Machine-learning estimates, not calculations

monoclinic ZrO2 (P21/c), N on O's site next to interstitial Ni by estimated HSE06 (remark: shallow levels aren't counted) -> transition level (4+/5+) below E_c 4.06 eV
alpha-Al2O3 (R-3c), As on O's site next to Fe on Al's site by ML-HSE06 (remark: shallow levels aren't counted) -> double donor level (1+/2+) above E_v 1.99 eV